Estimates, from a fitted model

Columns: ML-estimated bandgap [electronvolts]; ML-estimated volume per atom V₀ [Å³ per atom]
LuSr4Fe3O10 = 2.21 13.70
La₂Hf₄O₁₁ = 5.01 13.32
NaTe0.05S0.95 = 2.14 23.1
Hf₀.₀₅Zr₀.₉₅Fe₀.₁₇Se₂ = 0.40 23.6
cubic Ba₀.₅₃Mg₀.₄₇S (F4̄3m) = 3.80 25.8
Cs₂ZrBr₂Cl₄ = 4.05 32.8
Sn2BiI3O2 = 1.55 29.2
Pb0.91Sn0.09Se = 0.12 28.6
Sr₃Gd₂S₁₆P₄ = 3.26 23.7
YTbO₃ = 5.41 14.36
Sb₀.₀₅Cr₀.₉₅F₃ = 3.48 12.14
Al₂GeSe = 1.78 23.5
CsK1.92Ti0.08Sb = 0.88 40.7
NaEuGeO4 = 3.49 13.84
BaLiCd₃Sn₃Sb₇ = 0.20 29.7
Sr₂Al₂S₅ = 4.13 23.7
Zr₂MnFeSb₆S₁₅ = 0.95 22.4
trigonal Ba₁.₄₁₁₂Mg₀.₃₅₂₈F₂.₅₂₉I (P3̄m1) = 5.79 22.8
RbSc(TeO₃)₂ = 3.92 17.32
SbCrO3 = 1.98 11.93
Ge₀.₂₁Pb₀.₇₉Se = 0.31 27.8
Cs5SnP3 = 1.14 38.8
CrCl2.55I0.45 = 1.82 23.8
tetragonal Eu₂NiO₄ (I4/mmm) = 2.49 12.66
Bi₀.₃N₀.₇ = 1.34 15.48
CsAl₄Se₂Cl₂₁ = 3.47 29.4
Ag₃As₀.₀₅Sb₀.₉₅S₃ = 1.94 22.0
Cs₀.₆Rb₀.₄LaGeS₄ = 3.43 27.9
Cs3Mn2Br9 = 2.52 33.8
SrCaZnP₂ = 1.75 23.4
Zn₂Ga₂S₅ = 3.15 20.0
O₄H₁₉Na₁₉Hg₇N₄Se₁₉ = 1.90 19.11